Compound & Theory & Remark & Effective workfunction Φ$_{eff}$ [eV] \\
\hline
W$_{3}$Au deposited on a-ZrO$_{2}$ & ML-r²SCAN & a learned potential made the glass; this method failed a lab check & 4.24 \\
WIr on amorphous Al2O3 & ML-r²SCAN & a learned potential made the glass; this method failed a lab check & 4.50 \\
NbNi$_{3}$ deposited on a-ZrO$_{2}$ & ML-r²SCAN & a learned potential made the glass; this method failed a lab check & 4.22 \\
largely disordered BaTa deposited on a-HfO$_{2}$ & ML-r²SCAN & a learned potential made the glass; this method failed a lab check & 3.26 \\
crystalline W$_{3}$MoC$_{4}$ deposited on a-HfSiO$_{4}$, with 4.5 interfacial O atoms per nm² & ML-r²SCAN & a learned potential made the glass; this method failed a lab check & 5.53 \\
AlFe deposited on a-ZrO$_{2}$ & ML-r²SCAN & a learned potential made the glass; this method failed a lab check & 3.68 \\
crystalline TaW deposited on a-Al$_{2}$O$_{3}$, with 2 interfacial O atoms per nm² & ML-r²SCAN & a learned potential made the glass; this method failed a lab check & 4.16 \\
AuTc deposited on a-Al$_{2}$O$_{3}$ & ML-r²SCAN & a learned potential made the glass; this method failed a lab check & 4.70 \\
Mg$_{3}$Ni deposited on a-HfO$_{2}$ & ML-r²SCAN & a learned potential made the glass; this method failed a lab check & 3.28 \\
Re$_{3}$W deposited on a-SiO$_{2}$ & ML-r²SCAN & a learned potential made the glass; this method failed a lab check & 4.24 \\
largely disordered Zr$_{3}$Pt deposited on a-HfO$_{2}$ & ML-r²SCAN & a learned potential made the glass; this method failed a lab check & 3.56 \\
OsTi deposited on a-Al$_{2}$O$_{3}$ & ML-r²SCAN & a learned potential made the glass; this method failed a lab check & 3.86 \\
Pt3Mg on amorphous HfO2 with 4.5 O/nm² between them & ML-r²SCAN & a learned potential made the glass; this method failed a lab check & 5.33 \\
crystalline Al$_{3}$Pd deposited on a-HfO$_{2}$, with 2 interfacial O atoms per nm² & ML-r²SCAN & a learned potential made the glass; this method failed a lab check & 3.53 \\
crystalline NbScN$_{2}$ deposited on a-ZrO$_{2}$ & ML-r²SCAN & a learned potential made the glass; this method failed a lab check & 3.59 \\
BaMo deposited on a-Al$_{2}$O$_{3}$ & ML-r²SCAN & a learned potential made the glass; this method failed a lab check & 3.28 \\
HfY deposited on a-HfO$_{2}$, with 7 interfacial O atoms per nm² & ML-r²SCAN & a learned potential made the glass; this method failed a lab check & 3.29 \\
Ru$_{3}$Cd deposited on a-ZrO$_{2}$ & ML-r²SCAN & a learned potential made the glass; this method failed a lab check & 4.07 \\
crystalline W$_{3}$ZrN$_{4}$ deposited on a-HfO$_{2}$, with 7 interfacial O atoms per nm² & ML-r²SCAN & a learned potential made the glass; this method failed a lab check & 4.81 \\
Sb$_{3}$Al deposited on a-Al$_{2}$O$_{3}$, with 2 interfacial O atoms per nm² & ML-r²SCAN & a learned potential made the glass; this method failed a lab check & 4.28 \\
crystalline Nb$_{3}$Ta deposited on a-HfSiO$_{4}$, with 4.5 interfacial O atoms per nm² & ML-r²SCAN & a learned potential made the glass; this method failed a lab check & 4.21 \\
largely disordered Ca$_{3}$Mo deposited on a-HfO$_{2}$, with 4.5 interfacial O atoms per nm² & ML-r²SCAN & a learned potential made the glass; this method failed a lab check & 3.35 \\
Ga3Pt on amorphous ZrO2 with 2 O/nm² between them & ML-r²SCAN & a learned potential made the glass; this method failed a lab check & 4.15 \\
ReZr deposited on a-SiO$_{2}$ & ML-r²SCAN & a learned potential made the glass; this method failed a lab check & 3.60 \\
Al$_{3}$Sb deposited on a-Al$_{2}$O$_{3}$ & ML-r²SCAN & a learned potential made the glass; this method failed a lab check & 3.66 \\
Al$_{3}$Si deposited on a-HfO$_{2}$, with 2 interfacial O atoms per nm² & ML-r²SCAN & a learned potential made the glass; this method failed a lab check & 3.55 \\
Zr$_{3}$W deposited on a-HfO$_{2}$, with 4.5 interfacial O atoms per nm² & ML-r²SCAN & a learned potential made the glass; this method failed a lab check & 3.56 \\
CoMg on amorphous ZrO2 with 4.5 O/nm² between them & ML-r²SCAN & a learned potential made the glass; this method failed a lab check & 3.61 \\
Ta3Cu on amorphous Al2O3 & ML-r²SCAN & a learned potential made the glass; this method failed a lab check & 3.92 \\
crystalline RuN deposited on a-HfO$_{2}$ & ML-r²SCAN & a learned potential made the glass; this method failed a lab check & 4.42 \\
Ru$_{3}$N deposited on a-HfO$_{2}$ & ML-r²SCAN & a learned potential made the glass; this method failed a lab check & 4.38 \\
largely disordered WIr on amorphous Al2O3 & ML-r²SCAN & a learned potential made the glass; this method failed a lab check & 4.69 \\